Predictions of a model fitted to DFT for known or invented materials (not simulated directly)

According to ML-r2SCAN+rVV10, a-(In2O3)0.235(ZnO)0.42(SnO2)0.346 (remark: a learned potential made the glass) has an elastic modulus (E) of 110 GPa.
At the ML-r2SCAN+rVV10 level, a-Si10C75N5H10 (at.%, 2.207 g/cm3) (remark: a learned potential made the glass) shows an elastic modulus (E) of 201 GPa.
According to ML-DFT-r2SCAN, amorphous Co76Zr10B14 (remark: a learned potential made the glass; the modulus is about 15% above a fully relaxed glass's) has an elastic modulus (E) of 155 GPa.
At the ML-r2SCAN+rVV10 level, amorphous Fe90H10 at 2.188 g/cm³ (remark: a learned potential made the glass) shows an elastic modulus (E) of 163 GPa.
According to ML-DFT-r2SCAN, Zr82Si6B12 metallic glass (remark: a learned potential made the glass; the modulus is about 15% above a fully relaxed glass's) has an elastic modulus (E) of 84 GPa.
At the ML-r2SCAN+rVV10 level, amorphous Si61Al36Sr3 oxynitride with 50% N (remark: a learned potential made the glass) shows an elastic modulus (E) of 170 GPa.
According to ML-r2SCAN+rVV10, a-(Al2O3)0.587(ZrO2)0.254(SiO2)0.159 (remark: a learned potential made the glass) has an elastic modulus (E) of 144 GPa.
According to ML-r2SCAN+rVV10, a-(La2O3)0.282(HfO2)0.5(TiO2)0.218 (remark: a learned potential made the glass) has an elastic modulus (E) of 104 GPa.